## Mg3Be2Ag10Sn5Se20 (P-1)
ML-DFT-r2SCAN results
r2SCAN high-frequency relative permittivity: 8.1